{"compound": "La0.5Y0.5AlO3/CaTiO3 heterojunction, (001) orientation, at the in-plane lattice constant of LaAlO3", "method": "an ML model of a dielectric-dependent hybrid + SOC", "remark": "this method failed a lab check", "hole barrier from La0.5Y0.5AlO3 into CaTiO3 [eV]": -0.2}
{"compound": "CdSnAs2(101) [I-42d]/CdS(111)B [F-43m] heterointerface, coincidence cell 3", "method": "ML-r2SCAN+rVV10 with HSE06 band edges", "hole barrier from CdSnAs2 into CdS [eV]": 1.2}
{"compound": "LiAlS2", "space_group": "I-42d", "system": "Al antisite on the Li site, at the defect's most favorable μ limit", "method": "ML-r2SCAN with HSE06 band edges", "remark": "further charges may be stable", "defect formation energy at mid-gap [eV]": 0.5}
{"compound": "Ba4Cd3Si3O13", "space_group": "P-43n", "system": "(110) surface", "method": "ML-r2SCAN", "VBM depth below vacuum [eV]": 4.8}
{"compound": "β-(Al0.75Ga0.25)2O3/β-Al0.25In0.25Ga1.5O3 heterojunction, (001) orientation, at the in-plane lattice constant of β-Al0.75Ga1.25O3", "method": "an ML model of a dielectric-dependent hybrid + SOC", "remark": "this method failed a lab check", "electron barrier from β-Al1.5Ga0.5O3 into β-Al0.25In0.25Ga1.5O3 [eV]": -1.4}
{"compound": "BaCdCO3", "space_group": "P321", "method": "ML-r2SCAN", "ε_elec from r2SCAN": 3.4}
{"compound": "F-43m BeSe(110) on P2/c InTaO4(010)", "method": "ML-r2SCAN+rVV10", "remark": "this method failed a lab check", "work of interfacial separation [J/m2]": 1.2}
{"compound": "Nb4Si4NiMo", "space_group": "I4/mcm", "method": "ML-r2SCAN", "shear modulus [GPa]": 124}
{"compound": "Ba2CuSe3", "space_group": "Immm", "system": "(010) surface", "method": "ML-r2SCAN", "work function [eV]": 4.2}
{"compound": "(010)-oriented Sr2InS4 surface", "space_group": "P-1", "system": "from the bulk band edges", "method": "ML-HSE06", "VBM depth below vacuum [eV]": 5.3}
{"compound": "monolayer MoSSe (S side down) contacted by ZrSiSe", "method": "ML-r2SCAN+rVV10", "unrelaxed W_sep [J/m2]": 0.3}
{"compound": "Al2Se3", "space_group": "Cmc21", "system": "Al on Se's site", "method": "ML-r2SCAN with HSE06 band edges", "remark": "further charges may be stable", "ε(+/0) − E_v [eV]": 1.8}
{"compound": "La2O3-TiO2-Al2O3 glass (36.1 mol% TiO2 and 12.3 mol% Al2O3, balance La2O3)", "method": "ML-r2SCAN+rVV10", "remark": "a learned potential made the glass", "formation energy E_f [eV per atom]": -3.6}
{"compound": "Si0.65Ta0.29Y0.06O1.44N0.45 glass", "method": "ML-r2SCAN", "remark": "a learned potential made the glass", "energy of formation [eV per atom]": -2.4}
{"compound": "NaY(CO3)2", "space_group": "R-3", "method": "ML-r2SCAN", "optical permittivity ε_opt": 2.6}
{"compound": "(11-1)-oriented BiTl(GdO3)2 surface", "space_group": "C2", "method": "ML-r2SCAN", "surface energy σ [J/m2]": 0.7}